Estimates for ideal, clean interfaces

Within ML-predicted r2SCAN+rVV10, a Pt₃Si(101̄) (C2/m)/YB₂(112̄0) (P6/mmm) stack is found to have an interface separation energy of 3.99 J/m^2.

a BaGeO₃(001) (P2₁2₁2₁)/CaCrO₄(101) (I4₁/amd) stack was studied in ML-predicted r2SCAN+rVV10, where its interface separation energy equals 0.9 J/m^2.

Within ML-predicted r2SCAN+rVV10, Ta(110) on LiAlO2(100) (γ-LiAlO2 structure) (remark: this method failed a lab check: a work of adhesion's change between two substrates) is found to have a work of interfacial separation per unit area of 1.21 J/m^2.

a CoGe(001) (C2/m)/Au(100) (Fm3̄m) stack was studied in ML-predicted r2SCAN+rVV10, where its interface separation energy equals 2.65 J/m^2.